* LaAl3InNO6 (Pna2_1), temperature: 300: ML-r2SCAN average LTC at 300 K excluding isotope scattering, from r2SCAN Boltzmann transport calculations 2.79 W/mK
* Cd2TiO4 (111) (Fd-3m), from the bulk band edges: ML-HSE06 VBM depth below vacuum 5.69 eV
* monolayer GaSe on Ag(110): ML-r2SCAN+rVV10 work per unit area to rigidly separate the interface 0.53 J/m²
* Ba15Sc12Al15In8Sn3 (P3m1): ML-r2SCAN formation energy -0.46 eV per atom
* Pd2Cu3 (I4/mmm): ML-r2SCAN shear modulus 53 GPa
* SrCaSi(100) (Pnma)/InP(110) (F-43m) heterointerface: ML-r2SCAN+rVV10 with HSE06 band edges valence-band edge of SrCaSi above that of InP 0.64 eV
* Cs2PbSn (I4_1/a): ML-r2SCAN average LTC at 300 K excluding isotope scattering, from r2SCAN Boltzmann transport calculations 0.240 W/mK
* SrMg9Ag3 (C2/m): ML-r2SCAN predicted E_g 0.00 eV
* amorphous hafnium niobium magnesium oxide (Nb/(Hf+Nb+Mg) = 0.06, Mg/(Hf+Nb+Mg) = 0.04): ML-r2SCAN+rVV10 (remark: a learned potential made the glass) mass per unit volume 9.06 g/cm³
* LaBi2O4Br (102) (P4/mmm), from the bulk band edges: ML-r2SCAN VBM depth below vacuum 5.78 eV
* Rh2TiGa (C2/m): ML-PBEsol incompressibility 218 GPa
* ZnBi (11-22) (P6_3/mmc): ML-r2SCAN WF 4.21 eV
* NaCoH2BP2O9 (P2_1/c): ML-r2SCAN+U shear modulus 37.5 GPa
* Mg4RhAu (112) (C2/m): ML-r2SCAN WF 3.93 eV
* amorphous TaBaTiAlOx (Ta:Ba:Ti:Al = 38:25:21:16): ML-r2SCAN with HSE06's shift (remark: a learned potential made the glass; this method failed a lab check) predicted Tauc gap 4.60 eV
* K2Ba3Ta2W2O13 (Cmcm): ML-r2SCAN formation energy -2.80 eV per atom
* crystalline MoZrC2/HfO2, with 2 O/nm² at the interface: ML-r2SCAN (remark: a learned potential made the glass) unrelaxed W_ad 3.39 J/m²
* Cs2Sn4TeI8 (I4/m): ML-HSEsol ε_∞ 5.81
* K2SeO4 (Fddd): ML-r2SCAN (remark: without LO-TO splitting) highest optical phonon frequency at Γ 877 cm⁻¹
* CoNi4Ir2C6O18 (P-1): ML-r2SCAN+U (remark: without LO-TO splitting) highest optical phonon frequency at Γ 1586 cm⁻¹
* CdV2O4 (I-4): ML-r2SCAN+U predicted E_g 1.01 eV
* LiAl5S8 (P6_3mc): ML-HSE06 with spin-orbit coupling predicted E_g 2.83 eV
* LaAl3O6 (Ia-3), N-on-O substitution (N_O), at the defect's most favorable μ limit: ML-r2SCAN with HSE06 band edges (remark: further charges may be stable) defect formation enthalpy with the Fermi energy at midgap 1.72 eV
* K2Sc2HfSe6 (C2/m): ML-HSE06 predicted E_g 2.04 eV
* Zr(0001) (P6_3/mmc) on a SrCaSn(001) (Pnma) substrate: ML-r2SCAN+rVV10 with HSE06 band edges (remark: this method failed a lab check) E_c − E_F at the interface 0.35 eV
* Ti3Co/HfSiO4: ML-r2SCAN (remark: a learned potential made the glass) unrelaxed W_ad 2.86 J/m²
* PrNiSn3 (C222): ML-r2SCAN ω_p 3.73 eV
* Cs3Al2Bi3 (P2_1/m): ML-r2SCAN and r2SCAN+rVV10 static relative permittivity 12.6
* As impurity in Ti at T = 600 K: ML-r2SCAN grain boundary segregation free energy -0.46 eV
* MgHfZr (P4/nmm), (201) surface: ML-r2SCAN surface energy σ 1.52 J/m²
* KBeCrS3 (Cmcm), P-on-S substitution (P_S): ML-r2SCAN with HSE06 band edges (remark: further charges may be stable) (+/0) donor level above the valence band 0.59 eV
* ScIrPtRh2Au5 (I4/mmm): ML-r2SCAN shear modulus 54 GPa